## La<sub>2</sub>SnGe<sub>2</sub> (#127)
ML-DFT-PBEsol results
Young's modulus: 63 GPa